Estimates, from a fitted model

Columns: ML-estimated formation enthalpy [eV/atom]; ML-estimated bulk modulus [GPa]; ML-estimated heat conductivity [W/(m K)]; ML-estimated Debye temperature [kelvins]
AgCsSe | -0.8, 21, 0.59, 142
NiN3 | 0.50, 78, 15.2, 488
NbH5 | 0.05, 42, 16.0, 398
AgAuO2 | -0.13, 80, 4.25, 194
Er3Cr3HgBrO12 | -2.6, 110, 1.87, 330
BO9V3 | -2.4, 42, 2.81, 409
BaRh | -0.25, 43, 9.1, 144
HfSb0.3Zn2.7 | -0.37, 100, 19.7, 291
Y6Mg23 | -0.08, 42, 26.2, 328
Ce4Nb6Fe3N2O21 | -2.8, 150, 1.79, 438
Nd4MgH4Cl2O8 | -2.8, 74, 1.68, 347
CrCo2O5 (space group C2/m) | -1.5, 100, 3.02, 418
EuH12F3S6 | -0.9, 15, 1.52, 237
Sr5Al3 | -0.20, 26, 1.11, 212
TbNbBr8 | -1.4, 12, 0.64, 131
YBr2 (space group Fm-3m) | -1.9, 23, 1.82, 178